Surrogate-model predictions

ML-r²SCAN+rVV10 gives I41md NbP(001) on Pnma Ni3B(001) a work of separation of 4.64 J/m².

ML-r²SCAN+rVV10 predicts that cubic SmRh(110)/tetragonal V₃S(101) has a work of separation of 3.02 J/m².

ML-r²SCAN+rVV10 gives rhombohedral Zr₃O(11-23)/cubic Fe(110) a work of separation of 4.14 J/m².

ML-r²SCAN+rVV10 gives P63mc ZnO(10-10) on Cmc21 Rb2Se3(110) a work of separation of 0.49 J/m².